Within ML-r²SCAN, triclinic Be₂Cu₃As₆Pd₃O₂₃ [#1] is found to have a linear pressure coefficient of Eg of 6 meV/GPa.
tetragonal europium vanadate [#88] was studied in ML-r²SCAN, where its linear pressure coefficient of Eg equals 14 meV/GPa.
orthorhombic Na₂PtO₂ [#71] was studied in ML-r²SCAN, where its linear pressure coefficient of Eg equals 28 meV/GPa.
RbZn2F5 [C2] was studied in ML-r²SCAN, where its linear pressure coefficient of Eg equals 29 meV/GPa.